Values estimated by a neural network for possibly hypothetical materials.

Task: estimate the ML-r²SCAN result for the (21-31) Al7Na7Se9S15 surface in R3, #146 (from the bulk band edges).
Answer: ionization potential 5.45 eV

Task: estimate the ML-r²SCAN result for the (0001) CaTi4V6O24 surface in R-3, #148 (from the bulk band edges).
Answer: ionization potential 8.07 eV

Q: What does ML-r²SCAN give for the (015) BeZn2Te3 surface in Imm2, #44 (from the bulk band edges)?
A: The ionization potential is 5.29 eV.

Task: estimate the ML-r²SCAN result for the (101) surface of CdZr3O7 in P21/m (from the bulk band edges).
Answer: ionization potential 6.90 eV

Task: estimate the ML-r²SCAN result for the (02-21) MnBaO2 surface in P3121, #152 (from the bulk band edges).
Answer: ionization potential 3.52 eV

Task: estimate the ML-HSE06 result for the (100) SrSb2S4 surface in Cmcm, #63 (from the bulk band edges).
Answer: ionization potential 4.73 eV

Q: What does ML-r²SCAN give for the (10-2) monoclinic InPO4·2H2O surface (from the bulk band edges)?
A: The ionization potential is 7.94 eV.

Task: estimate the ML-HSE06 result for the (010) ZnMg2S3 surface in Imm2, #44 (from the bulk band edges).
Answer: ionization potential 7.16 eV

Q: What does ML-HSE06 give for the (113) AgYCa2S4 surface in P2/m, #10 (from the bulk band edges)?
A: The ionization potential is 5.06 eV.

Task: estimate the ML-r2SCAN+rVV10 result for the (105) ordered PbSe0.8S0.2 surface in Immm, #71 (from the bulk band edges).
Answer: ionization potential 4.42 eV

Q: What does ML-HSE06 give for the (01-1) CuC2InH2Br surface in P-1, #2 (from the bulk band edges)?
A: The ionization potential is 5.57 eV.

Task: estimate the ML-HSE06 result for the (-112) GaAlFr2H4I4 surface in P1, #1 (from the bulk band edges).
Answer: ionization potential 6.24 eV

Task: estimate the ML-HSE06 result for the (01-12) BeZnSiO4 surface in R3, #146 (from the bulk band edges).
Answer: ionization potential 8.63 eV

Task: estimate the ML-r²SCAN result for the (101) Mn2Ba2OSe2F2 surface in I4/mmm, #139 (from the bulk band edges).
Answer: ionization potential 3.01 eV

Q: What does ML-HSE06 give for the (10-1) NiCs9As5O15 surface in P21, #4 (from the bulk band edges)?
A: The ionization potential is 4.11 eV.

Q: What does ML-r²SCAN give for the (121) AlCs3P2 surface in Ibam, #72 (from the bulk band edges)?
A: The ionization potential is 1.72 eV.

Q: What does ML-r²SCAN give for the (110) CuNb3Rb2AsO12 surface in C2/c, #15 (from the bulk band edges)?
A: The ionization potential is 5.77 eV.

Task: estimate the ML-HSE06 result for the (001) CuLaBaSe3 surface in Cmcm, #63 (from the bulk band edges).
Answer: ionization potential 5.10 eV

Q: What does ML-HSE06 give for the (110) wurtz-stannite MgCu2SiS4 surface (from the bulk band edges)?
A: The ionization potential is 5.63 eV.

Task: estimate the ML-r²SCAN result for the (001) ZnGeAsP surface in I212121, #24 (from the bulk band edges).
Answer: ionization potential 5.32 eV

Q: What does ML-r2SCAN+rVV10 give for the (11-1) SnCa2SrTe2Se2 surface in C2/c, #15 (from the bulk band edges)?
A: The ionization potential is 4.36 eV.

Task: estimate the ML-r²SCAN result for the (11-20) HfCaN2 surface in P63mc, #186 (from the bulk band edges).
Answer: ionization potential 3.17 eV

Q: What does ML-r2SCAN+rVV10 give for the (103) surface of Cu2HgBr4 in I-42m (from the bulk band edges)?
A: The ionization potential is 5.51 eV.

Task: estimate the ML-r²SCAN result for the (210) OsSr3O7 surface in P4/mbm, #127 (from the bulk band edges).
Answer: ionization potential 5.30 eV

Task: estimate the ML-HSE06 result for the (111) surface of C13H14O3 in P-1 (from the bulk band edges).
Answer: ionization potential 6.04 eV

Q: What does ML-HSE06 give for the (010) FeC4N6 surface in Pnnm, #58 (from the bulk band edges)?
A: The ionization potential is 7.22 eV.

Task: estimate the ML-r2SCAN+rVV10 result for the (11-26) Al3Ba3As5 surface in R-3c, #167 (from the bulk band edges).
Answer: ionization potential 4.03 eV

Q: What does ML-HSE06 give for the (20-1) Mn4Sc4K2Se9 surface in C2/m, #12 (from the bulk band edges)?
A: The ionization potential is 3.78 eV.

Task: estimate the ML-r2SCAN+rVV10 result for the (110) surface of C12H12Br3N2Sb in P-1 (from the bulk band edges).
Answer: ionization potential 5.80 eV

Q: What does ML-HSE06 give for the (110) V2NiTiO8 surface in C2/m, #12 (from the bulk band edges)?
A: The ionization potential is 9.84 eV.

Task: estimate the ML-r²SCAN result for the (100) PbScCuSeS2 surface in Cmcm, #63 (from the bulk band edges).
Answer: ionization potential 4.80 eV

Q: What does ML-HSE06 give for the (100) surface of Pb3Al2O6 in I4/mmm (from the bulk band edges)?
A: The ionization potential is 5.26 eV.